# Surrogate-model predictions

ML-DFT (r2SCAN) gives Nb4Se2BiO [P-6m2, hexagonal] an ε2 at 3 eV excluding the intraband (Drude) term of 14.5.
ML-DFT (r2SCAN) gives TaZn31Ni14Rh11 [I4/mmm, tetragonal] an ε2 at 3 eV excluding the intraband (Drude) term of 9.8.
ML-DFT (r2SCAN) predicts that Mg2Hf2Ir3 [Cmce] has an ε2 at 3 eV excluding the intraband (Drude) term of 11.9.
ML-DFT (r2SCAN) predicts that Ge2NiRh2 [Cmce, orthorhombic] has an ε2 at 3 eV excluding the intraband (Drude) term of 14.5.
ML-DFT (r2SCAN) predicts that Sr3Au2In9 [Immm, orthorhombic] has an ε2 at 3 eV excluding the intraband (Drude) term of 12.2.
ML-DFT (r2SCAN) gives MoMn2RhN [P4/mmm] an ε2 at 3 eV excluding the intraband (Drude) term of 17.0.
ML-DFT (r2SCAN) predicts that Zr2Cr2RhSN2 [R3m, rhombohedral] has an ε2 at 3 eV excluding the intraband (Drude) term of 12.7.
ML-DFT (r2SCAN) predicts that Y2MgIr4Ge3 [P-3m1, trigonal] has an ε2 at 3 eV excluding the intraband (Drude) term of 12.8.
ML-DFT (r2SCAN) gives La10Ni5Sn20Ir3Pd2 [Amm2, orthorhombic] an ε2 at 3 eV excluding the intraband (Drude) term of 14.3.
ML-DFT (r2SCAN) predicts that Nb3AlN [Cmcm] has an ε2 at 3 eV excluding the intraband (Drude) term of 17.0.
ML-DFT (r2SCAN) gives CaMgZnIn2 [I-4m2, tetragonal] an ε2 at 3 eV excluding the intraband (Drude) term of 13.6.
ML-DFT (r2SCAN) predicts that CaYSi2 [Pmma, orthorhombic] has an ε2 at 3 eV excluding the intraband (Drude) term of 13.2.